Values estimated by a neural network (not calculations)

Within ML-DFT-r2SCAN, monoclinic Ca3ScAlSiS8 [P21/c] is found to have an optical dielectric constant calculated with r2SCAN of 5.12.
tetragonal BaSrGa4Br16 [P43] was studied in ML-DFT-r2SCAN, where its optical dielectric constant calculated with r2SCAN equals 3.23.
tetragonal Pb3Sn2O7 [I4/mmm] was studied in ML-DFT-HSE06, where its ε∞ equals 5.48.
tetragonal ZnGa2SiSb4 [I-42m] was studied in ML-r2SCANh, where its ε∞ equals 13.2.
rhombohedral MgY2SnO6 [R3] was studied in ML-HSE06, on the structure from r2SCAN, where its ε∞ equals 3.63.
Within ML-r2SCANh, tetragonal Sr3In2O6 [I4/mmm] is found to have an ε∞ of 3.71.
monoclinic RbRhS5 [P21/c] was studied in ML-r2SCANh, where its ε∞ equals 5.28.
MoSeO [P63mc] was studied in ML-DFT-HSE06, where its ε∞ equals 10.6.
Within ML-DFT-HSE06, inverse spinel nickel gallate [P4122] is found to have an ε∞ of 3.89.
Ti13Bi6Pt2S33O6 [R3m] was studied in ML-DFT-HSE06, where its ε∞ equals 10.0.
Within ML-DFT-HSE06, monoclinic La3Th2Bi9O24 [P21/c] is found to have an ε∞ of 5.24.
C10H14N2O6 [C2] was studied in ML-DFT-r2SCAN, where its optical dielectric constant calculated with r2SCAN equals 2.56.
Ca7F12Cl2 [P-6] was studied in ML-DFT-HSE06, where its ε∞ equals 2.45.
Within ML-HSE06, on the structure from r2SCAN+rVV10, orthorhombic FrGeH3 [Pmn21] is found to have an ion-clamped dielectric constant from the HSE06 hybrid functional of 3.67.
rhombohedral Mn3MoO6 [R-3] was studied in ML-DFT-HSE06, where its ε∞ equals 5.99.
Zn2Y3VO8 [C2/m] was studied in ML-r2SCAN+U and HSE06, where its ε∞ equals 3.86.
rhombohedral BiCuF6 [R-3] was studied in ML-DFT-HSE06, where its ε∞ equals 3.94.
In2Ni3O8 [C2/m] was studied in ML-DFT-r2SCAN, where its optical dielectric constant calculated with r2SCAN equals 8.2.
trigonal Cd3I5 [P3m1] was studied in ML-DFT-r2SCAN, where its optical dielectric constant calculated with r2SCAN equals 4.76.
Within ML-DFT-r2SCAN, monoclinic Sr4Sn11ReO16 [C2] is found to have an optical dielectric constant calculated with r2SCAN of 5.70.
Within ML-DFT-HSE06, orthorhombic Ti3H5NO2SSn [P212121] is found to have an ε∞ of 7.72.
cubic LaAgAlTaO6 [F-43m] was studied in ML-DFT-r2SCAN, where its optical dielectric constant calculated with r2SCAN equals 4.90.
monoclinic Pr3Si2O8Cl [C2/c] was studied in ML-DFT-HSE06, where its ε∞ equals 3.39.
monoclinic Ca3Ti2ZrN6 [C2/m] was studied in ML-DFT-HSE06, where its ε∞ equals 8.7.
Ir6H12MnN8O4 [P-1] was studied in ML-r2SCAN+rVV10 and HSE06, where its ε∞ equals 6.20.
GaAl2As3 [Cc] was studied in ML-DFT-HSE06, where its ε∞ equals 8.9.
trigonal BaCu2GeO4 [P3121] was studied in ML-DFT-r2SCAN, where its optical dielectric constant calculated with r2SCAN equals 4.50.
PaO(PO4) [P4/n] was studied in ML-DFT-r2SCAN, where its ε∞ equals 3.59.
Within ML-DFT-HSE06, U3O6S2 [Amm2] is found to have an ε∞ of 7.26.
Within ML-DFT-HSE06, orthorhombic In2AlAsP2 [Cmc21] is found to have an ε∞ of 8.9.
Within ML-DFT-HSE06, monoclinic sodium hexatitanate [C2/m] is found to have an ε∞ of 4.31.
Within ML-DFT-HSE06, orthorhombic MgMnGeO4 [Pnma] is found to have an ε∞ of 3.18.